These calculated values have been blurred a little, so none is exact

Formula & System & Theory & Remark & +3/+2 ionization level above the VBM [eV] \\
\hline
monoclinic HfO2 & Ti_Hf-N_i pair & approximate HSE06 & Ti_Hf–N_i can rearrange into a lower defect & 1.64 \\